{"compound": "chalcopyrite AgAlTe₂", "method": "ML-r2SCAN+rVV10", "effective mass (holes) [m_e]": 0.57}
{"compound": "CaAlF5", "space_group": "Cmcm", "method": "ML-HSE06 hybrid DFT", "predicted energy gap [eV]": 9.59}
{"compound": "LiSCN", "space_group": "P6₃mc, No. 186", "system": "(101̄0)-oriented surface, from the bulk band edges", "method": "ML-HSE06 hybrid DFT", "ionisation energy [eV]": 6.43}
{"compound": "La₈Zr₁₅Cd₂WO₄₆", "space_group": "P1̄, No. 2", "system": "(001)-oriented surface", "method": "ML-r2SCAN meta-GGA", "ionisation energy [eV]": 3.67}